# Output of a DFT surrogate for materials that may not exist (not simulated directly)

Formula	Symmetry	Functional	Smallest eigenvalue of the unscreened plasma frequency tensor [eV]
Y12Mg7Si6Rh8	I4/mmm	ML-r2SCAN	1.4